Task: estimate the ML-DFT (r2SCAN) result for La₁₀O₂₇Y₈ in P1, No. 1.
Answer: high-frequency relative permittivity 3.92

Q: What does ML-r2SCAN and r2SCAN+rVV10 give for CuKSe₃Zr in Cmcm, No. 63?
A: The high-frequency relative permittivity is 8.9.

Q: What does ML-r2SCAN and r2SCAN+rVV10 give for Br₂H₆MgP₂ in Pnma, No. 62?
A: The high-frequency relative permittivity is 2.99.

Q: What does ML-hybrid DFT (HSE06) give for Sr7S4O19 in P-1?
A: The high-frequency relative permittivity is 2.73.

Q: What does ML-DFT (r2SCAN) give for germanium monosulfide (GeS) in P2₁3, No. 198?
A: The optical dielectric constant calculated with r2SCAN is 8.9.

Q: What does ML-DFT (r2SCAN) give for MnZrO4 in P2/c?
A: The optical dielectric constant calculated with r2SCAN is 6.93.

Task: estimate the ML-DFT (r2SCAN) result for AlAsS4 in Cmm2.
Answer: optical dielectric constant calculated with r2SCAN 4.90

Q: What does ML-r2SCANh give for H₄I₈InLi₃ in C2/m, No. 12?
A: The high-frequency relative permittivity is 3.69.

Q: What does ML-hybrid DFT (HSE06) give for F₁₄Mn₄Zn₃ in P-62m, No. 189?
A: The high-frequency relative permittivity is 2.32.

Q: What does ML-r2SCAN and HSE06 give for CuO₅Ti₂ in C2/c, No. 15?
A: The high-frequency relative permittivity is 5.28.

Q: What does ML-hybrid DFT (HSE06) give for B₄Hf₃Se₁₂ in I4₁/a, No. 88?
A: The high-frequency relative permittivity is 8.1.

Q: What does ML-DFT (r2SCAN) give for CsAsO3 in P-421c?
A: The optical dielectric constant calculated with r2SCAN is 2.49.

Task: estimate the ML-PBEsol+U result for Au₂Ba₃O₈ in R-3m, No. 166.
Answer: high-frequency relative permittivity 5.02

Task: estimate the ML-DFT (r2SCAN) result for MgMoO4 in P2/c.
Answer: high-frequency relative permittivity 4.51

Q: What does ML-DFT (r2SCAN) give for Ba₃Ga₃Ge₂O₁₄Pa in P321, No. 150?
A: The optical dielectric constant calculated with r2SCAN is 3.43.

Task: estimate the ML-DFT (r2SCAN) result for Mg₄O₁₈Sb₂Sr₃ in Cmm2, No. 35.
Answer: optical dielectric constant calculated with r2SCAN 3.18

Task: estimate the ML-r2SCAN and r2SCAN+rVV10 result for CaMg₂Sb₂ in P-3m1, No. 164.
Answer: high-frequency relative permittivity 9.0

Q: What does ML-hybrid DFT (HSE06) give for In2SiTe in I-42d?
A: The high-frequency relative permittivity is 11.2.

Task: estimate the ML-hybrid DFT (HSE06) result for ClO₃PuTi in C2/m, No. 12.
Answer: high-frequency relative permittivity 4.43

Task: estimate the ML-r2SCANh result for Al₂GeP₄Zn in I-4, No. 82.
Answer: high-frequency relative permittivity 8.5

Q: What does ML-r2SCANh give for B₂CaO₆Sn in Fmmm, No. 69?
A: The high-frequency relative permittivity is 3.03.

Task: estimate the ML-DFT (r2SCAN) result for Cs3Tl3S2O4 in Cm.
Answer: optical dielectric constant calculated with r2SCAN 4.40

Q: What does ML-r2SCAN+U and HSE06 give for LaO₆RhTe in P-31c, No. 163?
A: The high-frequency relative permittivity is 4.14.

Task: estimate the ML-r2SCAN+U and HSE06 result for Au₂CuNb₂Ni₄O₁₃ in P-3c1, No. 165.
Answer: high-frequency relative permittivity 5.68

Q: What does ML-hybrid DFT (HSE06) give for Sr4MnO5 in C2/m?
A: The high-frequency relative permittivity is 3.61.

Task: estimate the ML-DFT (r2SCAN) result for O₂₄Ta₃Y₁₁ in P1, No. 1.
Answer: high-frequency relative permittivity 4.13

Q: What does ML-DFT (r2SCAN) give for chalcopyrite MgP₂Sn?
A: The high-frequency relative permittivity is 8.1.

Task: estimate the ML-DFT (r2SCAN) result for O₅TiY₂ in C2/c, No. 15.
Answer: high-frequency relative permittivity 4.33

Q: What does ML-hybrid DFT (HSE06) give for magnesium zirconate (MgZrO₃) in Imma, No. 74?
A: The high-frequency relative permittivity is 3.51.

Task: estimate the ML-hybrid DFT (HSE06) result for GeO₆Sr₂Zr in Ima2, No. 46.
Answer: high-frequency relative permittivity 3.72

Q: What does ML-DFT (r2SCAN) give for CaAs2C2 in I-42m?
A: The high-frequency relative permittivity is 7.22.

Task: estimate the ML-DFT (r2SCAN) result for La3Lu2V3P2O20 in P-1.
Answer: optical dielectric constant calculated with r2SCAN 3.79